Machine-learning estimates for known or invented materials (not calculations).

compound  space group  method  remark  result
Al(111) on ZrO2(210) (polar orthorhombic hafnia structure)  -  ML-r2SCAN+rVV10 with HSE06 band edges  -  electron barrier 1.32 eV
In0.9375Al0.0625As0.875Sb0.125/In0.3125Al0.6875As0.25Sb0.75 heterojunction, (001) orientation, at the in-plane lattice constant of GaP0.3125Sb0.6875  -  ML-HSE06+SOC  this method failed a lab check  hole barrier from the first layer into the second -0.22 eV
La3 P2 Sb2 Y1  R-3m, No. 166  ML-HSE06  -  predicted band gap 0.00 eV
KAc4F13  I-4  ML-r2SCAN  without LO-TO splitting  highest zone-center phonon frequency 394 cm⁻¹